According to ML-r2SCAN+rVV10, Ag3Ga2Al2LiTe8 (space group #164) has a density-of-states mass m_d* for holes of 1.91 m_0.

According to ML-r2SCAN+rVV10, MnBiSbS4 (space group #4) has a density-of-states mass m_d* for holes of 3.32 m_0.

At the ML-r2SCAN+U level, MnNa4O4 (space group #63) shows a density-of-states mass m_d* for holes of 8.6 m_0.

At the ML-r2SCAN+rVV10 level, Sn2Ag14Se9 (space group #2) shows a density-of-states mass m_d* for holes of 1.66 m_0.

According to ML-r2SCAN, Bi2TlO4Cl (space group #123) has a density-of-states mass m_d* for holes of 3.13 m_0.

At the ML-r2SCAN+rVV10 level, C8Mg5ClO6 (space group C2/c) shows a density-of-states mass m_d* for holes of 7.1 m_0.

According to ML-r2SCAN, W3MoNb6Pr4O16 (space group #42) has a density-of-states mass m_d* for holes of 2.16 m_0.

At the ML-r2SCAN+rVV10 level, KNpCl6 (space group C2/m) shows a density-of-states mass m_d* for holes of 8.0 m_0.

At the ML-r2SCAN+rVV10 level, C6H16CaN14O10 (space group #2) shows a density-of-states mass m_d* for holes of 8.1 m_0.

According to ML-r2SCAN, MgNa2Ge2S6 (space group #12) has a density-of-states mass m_d* for holes of 2.76 m_0.

At the ML-r2SCAN+U level, Hf2SrBa2O7Cl (space group #100) shows a density-of-states mass m_d* for holes of 3.82 m_0.

According to ML-r2SCAN+rVV10, Ag3Y3Te2S4 (space group #14) has a density-of-states mass m_d* for holes of 0.70 m_0.

According to ML-r2SCAN, K6Si10O23 (space group #38) has a density-of-states mass m_d* for holes of 11.9 m_0.

At the ML-r2SCAN level, MoSmO4F (space group #164) shows a density-of-states mass m_d* for holes of 7.4 m_0.

According to ML-r2SCAN, BeB31ON31 (space group #160) has a density-of-states mass m_d* for holes of 2.64 m_0.

According to ML-r2SCAN+rVV10, Cs2WO(O2)F4 (space group P1) has a density-of-states mass m_d* for holes of 19.4 m_0.

At the ML-r2SCAN level, InRb5O4 (space group #2) shows a density-of-states mass m_d* for holes of 13.8 m_0.

At the ML-r2SCAN level, ZnRb2Te3O12 (space group #187) shows a density-of-states mass m_d* for holes of 8.0 m_0.

At the ML-r2SCAN+rVV10 level, C18H16F4N2 (space group #2) shows a density-of-states mass m_d* for holes of 8.6 m_0.

At the ML-r2SCAN level, CeSbS3 (space group #62) shows a density-of-states mass m_d* for holes of 13.1 m_0.

At the ML-r2SCAN+rVV10 level, SrSe2 (space group #141) shows a density-of-states mass m_d* for holes of 1.60 m_0.

At the ML-r2SCAN+rVV10 level, C5H5N3O4 (space group P21/c) shows a density-of-states mass m_d* for holes of 9.4 m_0.

According to ML-r2SCAN, Cs3Hg2F7 (space group P-4m2) has a density-of-states mass m_d* for holes of 3.55 m_0.

At the ML-r2SCAN level, NbNa3F8 (space group #186) shows a density-of-states mass m_d* for holes of 15.2 m_0.

According to ML-r2SCAN+rVV10, Ba3GeCl2 (space group C2/m) has a density-of-states mass m_d* for holes of 6.1 m_0.

At the ML-r2SCAN+U+rVV10 level, Mg2TlCsBr8 (space group #2) shows a density-of-states mass m_d* for holes of 6.5 m_0.

At the ML-r2SCAN+rVV10 level, ZnHg2MgTe4 (space group #82) shows a density-of-states mass m_d* for holes of 1.24 m_0.

According to ML-r2SCAN+U, VTa2Ba3O9 (space group #164) has a density-of-states mass m_d* for holes of 6.3 m_0.

According to ML-r2SCAN+rVV10, C5H8AgNO4 (space group #1) has a density-of-states mass m_d* for holes of 7.2 m_0.

At the ML-r2SCAN+rVV10 level, sodium niobium oxide (NaNbO3) (space group #148) shows a density-of-states mass m_d* for holes of 14.3 m_0.

At the ML-r2SCAN+rVV10 level, V2GaScSe6 (space group #11) shows a density-of-states mass m_d* for holes of 2.58 m_0.

According to ML-r2SCAN+rVV10, C24H28LiN8LaTe4 (space group #82) has a density-of-states mass m_d* for holes of 6.5 m_0.